Approximate values from a learned model for real and hypothetical materials:

## Ta4Cu2Sb (Fd-3m, no. 227)
ML-r²SCAN results
vibrational free energy at 298 K: -31 meV/atom

## K3SrTi5Si11 (Fmm2, no. 42)
ML-r²SCAN results
vibrational free energy at 298 K: 6 meV/atom

## Zn4O3Se (Pmm2, no. 25)
ML-r2SCAN+rVV10 results
vibrational free energy at 298 K: 11 meV/atom

## Cr2VSe4 (C2/m, no. 12)
ML-r²SCAN results
vibrational free energy at 298 K: -14 meV/atom

## Zn2ScTaO6 (R3, no. 146)
ML-r²SCAN results
vibrational free energy at 298 K: 34 meV/atom

## BePt4S5 (I-4m2)
ML-r²SCAN results
vibrational free energy at 298 K: 11 meV/atom

## MnGe2Te3Se (P1, no. 1)
ML-r2SCAN+rVV10 results
vibrational free energy at 298 K: -52 meV/atom

## FePd3Ga4 (P4/mmm, no. 123)
ML-r²SCAN results
vibrational free energy at 298 K: -33 meV/atom

## AcMg2Al2H13 (Fmm2, no. 42)
ML-r²SCAN results
vibrational free energy at 298 K: 142 meV/atom

## Ca2P3S (C2/c, no. 15)
ML-r²SCAN results
vibrational free energy at 298 K: 3 meV/atom

## TlSnCl3 (Cmce, no. 64)
ML-r2SCAN+rVV10 results
vibrational free energy at 298 K: -70 meV/atom

## Ba5OTe4 (P3, no. 143)
ML-r2SCAN+rVV10 results
vibrational free energy at 298 K: -69 meV/atom

## Sc3Mn7O13Cl (P-4m2)
ML-r2SCAN+U results
vibrational free energy at 298 K: 38 meV/atom

## Zr3O3N2 (Cmcm, no. 63)
ML-r²SCAN results
vibrational free energy at 298 K: 46 meV/atom

## Nb3AsV6O24 (R3)
ML-r²SCAN results
vibrational free energy at 298 K: 42 meV/atom

## theophrastite (Ni(OH)2)
ML-r2SCAN+rVV10 results
vibrational free energy at 298 K: 148 meV/atom

## YAl4Ir4O (I4/mmm)
ML-r²SCAN results
vibrational free energy at 298 K: 1 meV/atom

## Ra2SrMoO6 (R3, no. 146)
ML-r2SCAN+U results
vibrational free energy at 298 K: 5 meV/atom

## V3In2SbF30 (P2_1/m, no. 11)
ML-r²SCAN results
vibrational free energy at 298 K: 20 meV/atom

## AlIn3Te6 (Cc)
ML-r2SCAN+rVV10 results
vibrational free energy at 298 K: -59 meV/atom

## GeCN2 (R-3m, no. 166)
ML-r²SCAN results
vibrational free energy at 298 K: 68 meV/atom

## Rb2TiSi7O17 (P-1, no. 2)
ML-r²SCAN results
vibrational free energy at 298 K: 68 meV/atom

## Li3B4O6N (Cc, no. 9)
ML-r²SCAN results
vibrational free energy at 298 K: 109 meV/atom

## LaBiIn2O6 (Imm2, no. 44)
ML-r²SCAN results
vibrational free energy at 298 K: 13 meV/atom